All results below come from a machine-learned surrogate that estimates what the named method would give; none is a calculation or measurement. Some random noise has been added.

What does estimated hybrid DFT (HSE06) give for the binding energy (positive if they attract) (between neutral defects) of a pair made of a substitutional gallium dopant and a substitutional yttrium dopant (Ga(Si)–Y(Si)) in diamond cubic Si? 0.8 eV.
Estimated hybrid DFT (HSE06) predicts the binding energy of the complex for neutral pair from neutral constituents (energy cost of separating the pair) for a substitutional vanadium atom neighboring the Li interstitial in C (Fd-3m, no. 227) to be 0.8 eV.
Question: For Hf on Ge's site next to In on Si's site in zinc-blende SiGe (F-43m, an ordered alloy), what is the binding energy (positive if they attract) (between neutral defects) in estimated hybrid DFT (HSE06)? Answer: -0.4 eV.
For reference, the estimated DFT (r2SCAN) relaxed separation work for Ru (0001)/YVO<sub>4</sub> (100) with 5.6e14 atoms/cm² of N between film and substrate (remark: not checked against measurements) is about 0.3 J/m2.
